Surrogate-model predictions

* P4/mmm NbRu(101) on Fm-3m MgO(100): estimated r²SCAN+rVV10 (remark: this method failed a lab check: work of separation) work of separation W_sep 1.6 J m-2
* RuAl(100) grown on cubic CdS(110): estimated r²SCAN+rVV10 (remark: this method failed a lab check: work of separation) work of separation W_sep 2.6 J m-2
* Cu(001)–ThO₂(111) interface: estimated r²SCAN+rVV10 (remark: this method failed a lab check: a work of adhesion's change between two substrates) work of separation W_sep 1 J m-2
* ZrMo₂O₈(001) grown on InS(100): estimated r²SCAN+rVV10 work of separation W_sep 0.4 J m-2